SrHf(LaO3)2 (space group R-3c)
functional: ML-r²SCAN shifted to the HSE06 gap
predicted onset above band gap: 0.25 eV

AgCuAl2Te2Se2 (space group C2)
functional: ML-r²SCAN+rVV10 shifted to the HSE06 gap
predicted onset above band gap: 0.12 eV